Compound & Method & Valence offset (film less substrate) [eV] \\
\hline
cubic PbTiO3(110)/orthorhombic BaB2Se6(001) & ML-r2SCAN+rVV10 with HSE06 band edges & -0.54 \\
monoclinic V2O5(001)/tetragonal AuI(001) & ML-r2SCAN+rVV10 with HSE06 band edges & -2.33 \\
tetragonal InGaSb2(100) [zincblende (110)]/orthorhombic CsS(011) & ML-r2SCAN+rVV10 with HSE06 band edges & 0.90 \\
cubic Y2O3(110)/cubic ZnS(110) & ML-r2SCAN+rVV10 with HSE06 band edges & -1.82 \\